# Values estimated by a neural network for possibly hypothetical materials (not calculations)

With ML-r2SCAN meta-GGA, we obtain for the (100) TaMnF6 surface (space group C2/m) a predicted surface band gap of 1.0 eV.
Calculations on FeIn2Ba5 (space group Cmmm) with ML-r2SCAN meta-GGA yield a net magnetic moment μ of 0.00 μB/atom.
With ML-r2SCAN meta-GGA, we obtain for ordered Ba0.5Sr0.5La2Pt9 (space group P-4) a largest principal plasma frequency of 3.2 eV.
With ML-r²SCAN+U shifted to the HSE06 gap, we obtain for VFeO4 (space group I-4m2) a c-axis refractive index at 589 nm of 2.5.
With ML-r²SCAN+U shifted to the HSE06 gap, we obtain for RaSrSnO4 (space group I4mm) an ideal solar cell efficiency for a 0.5 μm thick absorber with direct absorption only of 0 %.
Calculations on LaBa2SbO6 (space group R-3) with ML-r2SCAN meta-GGA yield an ωLO,max of 679 cm-1.
Calculations on N10H12Cl10S8 (space group P1) with ML-r²SCAN+rVV10 yield a hole DOS effective mass of 7 m0.
Calculations on AgCsBr6 (space group P-1) with ML-r²SCAN+rVV10 shifted to the HSE06 gap yield a n(0) of 2.2.